Machine-learning estimates, not calculations

ML-r2SCAN+rVV10 run on Tl(0001) on N-ended Ta2N(11−21) (ε-Fe2N structure) (remark: this method has passed no lab check, and failed one on pairs that react) finished: work of separation = 0.9 J/m²